Surrogate-model predictions for possibly hypothetical materials:

With ML-r2SCAN meta-GGA, we obtain for Hf2Bi2N (space group #139) an elastic shear modulus of 20.0 GPa. With ML-r2SCAN+rVV10, we obtain for Na2LiTaS4 (space group #160) an electron band mass of 1.19 mₑ. With ML-r2SCAN+rVV10, we obtain for Rb5ErBr8 (space group C2/m) (remark: 4f levels left out) an estimated band gap Eg of 4.86 eV. Calculations on YPaTe4 (space group #166) with ML-r2SCAN meta-GGA yield an E_f of -1.18 eV atom⁻¹. Calculations on Ti5Co4Ga (space group #123) with ML-r2SCAN meta-GGA yield an elastic shear modulus of 80 GPa. Calculations on TiAl(101) on Sc2Si2O7(111) (thortveitite structure) with ML-r2SCAN+rVV10 (remark: this method failed a lab check) yield a work of separation of 1.42 J/m2. With ML-r2SCAN with hybrid band edges, we obtain for a-Si0.5La0.5O1.27N0.32/GaN (remark: a learned potential made the glass; this method failed a lab check) a conduction band offset of Si0.5La0.5O1.27N0.32 with respect to GaN of 2.27 eV. Calculations on the (331) surface of Pd2ZrIn (space group Fm-3m) with ML-r2SCAN meta-GGA yield an electron work function of 4.26 eV. Calculations on LiThTl2 (space group Fm-3m) with ML-r2SCAN meta-GGA yield a bulk modulus B0 of 56 GPa. Calculations on Ag2HfTe3 (space group #12) with ML-r2SCAN meta-GGA yield a direction-averaged phonon thermal conductivity of the isotopically pure crystal at room temperature from the Boltzmann transport equation with r2SCAN of 0.82 W m-1 K-1. With ML-r2SCAN meta-GGA, we obtain for Na2ZnSn2S6 (space group Cc) a static εr of 8.3. With ML-r2SCAN meta-GGA, we obtain for SnV2O7 (space group #205) an E_f of -2.30 eV atom⁻¹.